| formula | symmetry | theory | bulk modulus divided by modulus of rigidity |
|---|---|---|---|
| Mg₃Cu₂Ru₇ | R3̄m, rhombohedral | ML-DFT-r2SCAN | 2.93 |
| Sm₂BiSbO₇ | Imma, orthorhombic | ML-r2SCAN+U | 1.96 |
| Mg₂Pt₉Se | P6̄, hexagonal | ML-DFT-r2SCAN | 3.24 |
| Y₂Co₂Cu₆SeO₁₆ | P6₃/mmc, hexagonal | ML-r2SCAN+U | 2.46 |
| Li₄Te₄H₁₂Se₂S | P2₁, monoclinic | ML-r2SCAN+rVV10 | 1.98 |
| Sr3In2N4 | Pnnm | ML-DFT-r2SCAN | 1.70 |
| Ba₈ZnPd₅ | P4mm, tetragonal | ML-DFT-r2SCAN | 2.25 |
| NbTi₃C₂ | Amm2, orthorhombic | ML-DFT-r2SCAN | 1.90 |
| Ta₂CrRu | P4/mmm, tetragonal | ML-DFT-r2SCAN | 2.22 |
| LiUO3 | Pnma | ML-r2SCAN+U | 1.66 |
| K2Zn(OH)4 | Amm2 | ML-DFT-r2SCAN | 2.12 |
| MgNiAs₂O₇ | C2, monoclinic | ML-r2SCAN+U | 2.22 |
| Sc₆Ag₂ON | Pmmm, orthorhombic | ML-DFT-r2SCAN | 1.81 |
| AlCu4SiAu4 | C2/m | ML-DFT-r2SCAN | 5.13 |
| La₅Mg₃Ti₆Si₈Ru₃ | I4/mmm, tetragonal | ML-DFT-r2SCAN | 1.68 |
| Zr2SiGeW2 | P-62m | ML-DFT-r2SCAN | 1.98 |
| Mo₂Be₃Ir₃ | Pm, monoclinic | ML-DFT-r2SCAN | 2.00 |
| CaHfZn₄Ge₂ | Amm2, orthorhombic | ML-DFT-r2SCAN | 1.65 |
| RaBe₂N₂ | I4/mcm, tetragonal | ML-DFT-r2SCAN | 1.85 |
| LaHfPd₂ | P4/mmm, tetragonal | ML-DFT-r2SCAN | 3.42 |
| Mn₃AgHg₃F₁₂ | R3̄m, rhombohedral | ML-DFT-r2SCAN | 3.61 |
| ScNi₂Cu | I4/mmm, tetragonal | ML-DFT-r2SCAN | 2.56 |
| Ba₂Mg₅Ru₄ | C2/m, monoclinic | ML-DFT-r2SCAN | 2.22 |
| CaZnTe | P63mc | ML-DFT-r2SCAN | 1.62 |
| La₈Y₄Sn₃Sb | P4/mmm, tetragonal | ML-DFT-r2SCAN | 1.73 |
| Sm3NiAlO7 | P63 | ML-DFT-r2SCAN | 2.10 |
| Sc3V5ZnCuPd4 | P-31m | ML-DFT-r2SCAN | 2.66 |
| Nd₆Zn₅RuO₈ | P3m1, trigonal | ML-DFT-r2SCAN | 2.81 |
| Ca₃Zn₂Sn | Cmmm, orthorhombic | ML-DFT-r2SCAN | 1.53 |
| K₂Sb₄S₇ | P2₁/c, monoclinic | ML-r2SCAN+rVV10 | 1.74 |
| Co₂NiGe₃Au₂ | I4̄m2, tetragonal | ML-DFT-r2SCAN | 3.57 |
| Sc₂Ta₃Ge₄ | Pnma, orthorhombic | ML-DFT-r2SCAN | 1.58 |